amorphous Hf89Sc11 oxynitride with 29% N by ML-DFT-r2SCAN (remark: a learned potential made the glass) → DC dielectric constant 23
S0.35Ga0.26Se0.23Si0.16 glass by ML-DFT-r2SCAN (remark: a learned potential made the glass) → DC dielectric constant 9
amorphous Fe54In34Hf12 oxide by ML-DFT-r2SCAN (remark: a learned potential made the glass) → DC dielectric constant 16
Zn0.34Sn0.24Zr0.21In0.21O1.55 glass by ML-DFT-r2SCAN (remark: a learned potential made the glass) → DC dielectric constant 17
La0.73P0.15Ge0.12O1.71 glass by ML-DFT-r2SCAN (remark: a learned potential made the glass) → DC dielectric constant 20
Al0.52Si0.33Hf0.15O1.74 glass by ML-DFT-r2SCAN (remark: a learned potential made the glass) → DC dielectric constant 8
Si0.56K0.25P0.19O1.72 glass by ML-DFT-r2SCAN (remark: a learned potential made the glass) → DC dielectric constant 5.1
Zn0.46Sn0.34Ga0.15In0.05O1.44 glass by ML-DFT-r2SCAN (remark: a learned potential made the glass) → DC dielectric constant 14